Estimated by a model fitted to DFT

With ML-estimated HSE06, we obtain for Na on the Hf site paired with substitutional Ni on the Hf sublattice in monoclinic HfO2 a neutral complex dissociation energy of 1.11 eV.